Machine-learning estimates, not calculations

Calculations on Pnma AlO2H(100) on P4/nmm PbClF(001) with ML-r2SCAN+rVV10 yield a work of separation of 0.27 J/m².

Calculations on tetragonal PtS(110)/rhombohedral NaRhO2(0001) with ML-r2SCAN+rVV10 yield a work of separation of 1.01 J/m².

With ML-r2SCAN+rVV10, we obtain for α-Ti3SiC2(0001)/α-Mg3Sb2(0001) (remark: this method failed a lab check: work of separation) a work of separation of 2.37 J/m².

With ML-r2SCAN+rVV10, we obtain for orthorhombic Ba2ZnBi2(011)/hexagonal CaIn2P2(0001) a work of separation of 1.38 J/m².

With ML-r2SCAN+rVV10, we obtain for orthorhombic BiInO3(010)/cuprite Cu2O(110) a work of separation of 1.49 J/m².

Calculations on cubic TmAu(110)/pyrite-type CuS2(110) with ML-r2SCAN+rVV10 yield a work of separation of 2.87 J/m².

With ML-r2SCAN+rVV10, we obtain for cubic SrHg(110)/cubic LaSn3(110) a work of separation of 1.39 J/m².

Calculations on a La(111)/LaScO3(010) (orthorhombic perovskite type) stack with ML-r2SCAN+rVV10 (remark: this method failed a lab check: a work of adhesion's change between two substrates) yield a work of separation of 2.07 J/m².

With ML-r2SCAN+rVV10, we obtain for Im-3m Li(111) on P63/mcm Y5Ge3(0001) a work of separation of 1.52 J/m².

With ML-r2SCAN+rVV10, we obtain for Pnma Pt3Ge2(101) on Pm-3m HfRu(111) a work of separation of 3.87 J/m².

Calculations on an Au(111)/CaTiO3(001) (orthorhombic perovskite type) stack with ML-r2SCAN+rVV10 (remark: this method failed a lab check: a work of adhesion's change between two substrates) yield a work of separation of 0.71 J/m².

Calculations on η′-Cu6Sn5(100)/fcc Cu(110) with ML-r2SCAN+rVV10 yield a work of separation of 2.59 J/m².

Calculations on P63/mmc Co(0001) on Fddd RuGa2(111) with ML-r2SCAN+rVV10 (remark: this method failed a lab check: work of separation) yield a work of separation of 2.79 J/m².

Calculations on tetragonal Pt3Ge(101)/tetragonal BaCu2O2(100) with ML-r2SCAN+rVV10 (remark: this method failed a lab check: work of separation) yield a work of separation of 1.58 J/m².

With ML-r2SCAN+rVV10, we obtain for Pa-3 CuS2(100) on I41/amd Sn(110) a work of separation of 0.74 J/m².

Calculations on I4/mmm SrGa4(112) on Pm-3m BaMoO3(100) with ML-r2SCAN+rVV10 yield a work of separation of 1.4 J/m².

Calculations on cubic Cu3Au(111)/orthorhombic GeF2(101) with ML-r2SCAN+rVV10 (remark: this method failed a lab check: work of separation) yield a work of separation of 0.69 J/m².

Calculations on L10 NbIr(100)/orthorhombic PtO2(100) with ML-r2SCAN+rVV10 (remark: this method failed a lab check: work of separation) yield a work of separation of 5.18 J/m².

Calculations on cubic ZrN(100)/cubic Ho2O3(100) with ML-r2SCAN+rVV10 (remark: this method failed a lab check: work of separation) yield a work of separation of 1.48 J/m².

With ML-r2SCAN+rVV10, we obtain for cubic Nb3Pt(111)/trigonal InSiTe3(0001) (remark: this method failed a lab check: work of separation) a work of separation of 2.7 J/m².

Calculations on cubic LaPt2(110)/cubic ZnS(110) with ML-r2SCAN+rVV10 (remark: this method failed a lab check: work of separation) yield a work of separation of 1.67 J/m².

Calculations on tetragonal LaCuOS(101)/rhombohedral CaGa2As2(10-14) with ML-r2SCAN+rVV10 yield a work of separation of 1.29 J/m².

Calculations on L12 ScRh3(100)/C15 YPt2(110) with ML-r2SCAN+rVV10 yield a work of separation of 3.51 J/m².

Calculations on an Y(0001)/Ta-terminated Ta2N(10−11) (ε-Fe2N type) stack with ML-r2SCAN+rVV10 (remark: this method has passed no lab check, and failed one on pairs that react) yield a work of separation of 3.55 J/m².

With ML-r2SCAN+rVV10, we obtain for cubic HfO2(110)/cubic Li2S(110) a work of separation of 0.98 J/m².

With ML-r2SCAN+rVV10, we obtain for Fm-3m NdSb(100) on Fd-3m LuRh2(100) a work of separation of 2.28 J/m².

Calculations on orthorhombic TiGe2(001)/fluorite-type NiSi2(111) with ML-r2SCAN+rVV10 yield a work of separation of 2.13 J/m².

With ML-r2SCAN+rVV10, we obtain for I-4 Cu2ZnSnSe4(100) on Fm-3m SrO(100) a work of separation of 0.38 J/m².

Calculations on Fm-3m Co2MnGa(110) on P63/mmc K3As(10-10) with ML-r2SCAN+rVV10 (remark: this method failed a lab check: work of separation) yield a work of separation of 1.03 J/m².

With ML-r2SCAN+rVV10, we obtain for tetragonal HfH2(101)/monoclinic SrSiO3(11-1) (remark: this method failed a lab check: work of separation) a work of separation of 0.83 J/m².

With ML-r2SCAN+rVV10, we obtain for cubic CeO2(110)/orthorhombic CaTiO3(100) a work of separation of 1.21 J/m².

Calculations on P-3m1 CaMg2N2(0001) on Pnnm OsSb2(010) with ML-r2SCAN+rVV10 yield a work of separation of 0.68 J/m².